Machine-learning estimates, not calculations

Task: estimate the estimated r²SCAN+rVV10 result for R32 Ni3S2(10-11) grown on I4_1/amd BaCu2O2(001) (remark: this method failed a lab check: work of separation).
Answer: work of separation 1.5 J/m²